Estimated by a model fitted to DFT

## Fm-3m Rb2O(111) on P212121 As2O5(101)
ML-predicted r2SCAN+rVV10 results
work of interfacial separation: 2.06 J/m²

## Pm-3m YMg(111)/R-3c Al2O3(0001) interface
ML-predicted r2SCAN+rVV10 results
remark: this method failed a lab check: work of separation
work of interfacial separation: 2.29 J/m²

## R3m NiS(10-11)/R-3m NaErS2(10-14) interface
ML-predicted r2SCAN+rVV10 results
remark: this method failed a lab check: work of separation
work of interfacial separation: 0.66 J/m²

## I4/mcm TiSb2(110)/P63mc AlN(11-20) interface
ML-predicted r2SCAN+rVV10 results
remark: this method failed a lab check: work of separation
work of interfacial separation: 1.11 J/m²

## Pm-3n Cr3Si(110)/Fm-3m Rb2Se(110) interface
ML-predicted r2SCAN+rVV10 results
remark: this method failed a lab check: work of separation
work of interfacial separation: 1.04 J/m²

## I4/mcm Zr2Ni(101)/Im-3m Nb(111) interface
ML-predicted r2SCAN+rVV10 results
work of interfacial separation: 3.89 J/m²

## P-3m1 CaMg2As2(10-11)/P-1 HfZrO4(101) [baddeleyite (-101)] interface
ML-predicted r2SCAN+rVV10 results
work of interfacial separation: 1.33 J/m²

## CoAl(110)/Ti-terminated PbTiO3(100) interface
ML-predicted r2SCAN+rVV10 results
remark: this method failed a lab check: a work of adhesion's change between two substrates
work of separation (WoS): 1.95 J/m²

## P6222 NbGe2(10-10)/Pm-3m BaSnO3(110) interface
ML-predicted r2SCAN+rVV10 results
remark: this method failed a lab check: work of separation
work of interfacial separation: 2.24 J/m²

## Fm-3m Ba2MgWO6(110)/P63mc ZnO(11-20) interface
ML-predicted r2SCAN+rVV10 results
work of interfacial separation: 0.93 J/m²

## Fm-3m TaN(100)/C2/c SrGeO3(10-1) interface
ML-predicted r2SCAN+rVV10 results
remark: this method failed a lab check: work of separation
work of interfacial separation: 1.07 J/m²

## Fm-3m Al(110) on Pnnm CaCl2(100)
ML-predicted r2SCAN+rVV10 results
remark: this method failed a lab check: work of separation
work of interfacial separation: 0.25 J/m²

## Im-3m W(110)/I4/m Ta4N5(001) interface
ML-predicted r2SCAN+rVV10 results
work of interfacial separation: 3.47 J/m²

## Pt(001)/NbSi2(11−21) interface
ML-predicted r2SCAN+rVV10 results
remark: this method has passed no lab check, and failed one on pairs that react
work of separation (WoS): 4.8 J/m²

## Pm-3m YZn(100)/P6/mmm SrAg5(10-10) interface
ML-predicted r2SCAN+rVV10 results
work of interfacial separation: 2.49 J/m²

## I41/amd YSi2(101)/Cmcm ZrGe2(010) interface
ML-predicted r2SCAN+rVV10 results
work of interfacial separation: 2.43 J/m²

## I41/amd YSi2(001)/P63/mmc Ti2AlC(0001) interface
ML-predicted r2SCAN+rVV10 results
work of interfacial separation: 3.74 J/m²

## Pm-3m LuMg(110) on I4/mmm TiAl3(001)
ML-predicted r2SCAN+rVV10 results
work of interfacial separation: 2.87 J/m²

## Pnma LaYO3(100) on I4/mcm TlInTe2(110)
ML-predicted r2SCAN+rVV10 results
work of interfacial separation: 1 J/m²

## P42/nmc ZrO2(100)/R-3m CuInO2(01-12) interface
ML-predicted r2SCAN+rVV10 results
work of interfacial separation: 1.33 J/m²

## Pnma NiGe(101)/P63/mmc Ti3SiC2(0001) interface
ML-predicted r2SCAN+rVV10 results
work of interfacial separation: 4.42 J/m²

## P4/mmm PdHg(111)/Fm-3m LaN(100) interface
ML-predicted r2SCAN+rVV10 results
remark: this method failed a lab check: work of separation
work of interfacial separation: 1.87 J/m²

## Pmmn TaNi3(010)/C2/m BiSe2(10-1) interface
ML-predicted r2SCAN+rVV10 results
remark: this method failed a lab check: work of separation
work of interfacial separation: 3.35 J/m²

## P4132 Nb3Al2C(100) on Fm-3m NbC(100)
ML-predicted r2SCAN+rVV10 results
work of interfacial separation: 3.19 J/m²